Within ML-r2SCAN+U, ZnMnFe4O8 (No. 216) (evaluated at temperature T = 300 K) is found to have a lattice thermal conductivity at a crystallite size of 100 nm of 8 W/(m K).